Estimates from a network trained on simulations for possibly hypothetical materials

ML-r²SCAN+rVV10 with HSE06 band edges run on single-layer GeSe supported on ZrTe2 (remark: this method failed a lab check) finished: Φ_Bn = 1.64 eV
ML-r²SCAN with HSE06's shift run on non-crystalline ZrPOx (Zr:P = 80:20) (remark: a learned potential made the glass; this method failed a lab check) finished: predicted optical band gap (Tauc) = 5.22 eV
ML-r²SCAN with HSE06's shift run on non-crystalline boron silicon oxynitride (B0.7Si0.3O1.392N0.172) (remark: a learned potential made the glass; this method failed a lab check) finished: predicted optical band gap (Tauc) = 6.06 eV
an ML model of the study of a defect (r²SCAN+rVV10, against HSE06's band edges) run on Na3ScBr6 in P-31c, No. 163, H_i (remark: further charges may be stable) finished: defect formation energy E_f (E_F at midgap, most favorable chemical potentials) = 2.05 eV
ML-r²SCAN+rVV10 run on non-crystalline Mg0.51Zr0.49Ox (remark: a learned potential made the glass) finished: mass per unit volume = 4.49 g/cm³
ML-r²SCAN+U run on Ra2MgPuO6 in Fm-3m, No. 225 finished: hole eff. mass = 6.7 m_0
an ML model of the study of a defect (r²SCAN+rVV10, against HSE06's band edges) run on SiTeS in P21/c, No. 14, H_i (remark: further charges may be stable) finished: defect formation energy E_f (E_F at midgap, most favorable chemical potentials) = 1.70 eV
ML-r²SCAN+rVV10 run on I4/mmm In(101)/P4/nmm SrTiN2(001) interface (remark: this method failed a lab check) finished: interface separation energy = 0.86 J/m²
ML-r2SCAN run on Ta2Bi2Sb2O13 in P-1, No. 2 finished: hole eff. mass = 3.21 m_0
ML-r²SCAN+U and HSE06 run on Li2DyV2Si5O13 in R-3m finished: ε(0) = 8.3
an ML model of a dielectric-dependent hybrid with spin–orbit coupling run on KNb0.5Sb0.5O3–SrHfO3 heterointerface, coherently strained to (001)-oriented AgTa0.25Nb0.75O3 (remark: this method failed a lab check) finished: conduction-band edge of SrHfO3 above that of KNb0.5Sb0.5O3 = 1.78 eV
ML-r²SCAN+rVV10 run on Rh(001)/La2O3(0001) (A-type sesquioxide type) stack (remark: this method failed a lab check) finished: work of interfacial separation per unit area = 1.58 J/m²